Learned estimates of DFT results for known or invented materials:

ML-hybrid DFT (HSE06) run on Cd2Al2O5 (space group R-3m), point defect H_O (remark: further charges may be stable) finished: transition level above valence band (+1/0) = 2.63 eV